crystal & symmetry & case & method & work function [eV] \\
\hline
intermetallic Ir6BeGa4Pd(10-1) slab & No. 4 & - & ML-DFT (r2SCAN) & 4.9 \\
Sb2Te & Pnma & (101) surface & ML-DFT (r2SCAN) & 4.5 \\
niobium tin boride Nb2SnB2 & No. 71 & (011) face & ML-DFT (r2SCAN) & 4.3 \\
strontium silver antimonide SrAgSb2 & No. 129 & (001) face & ML-r²SCAN+rVV10 & 4.7 \\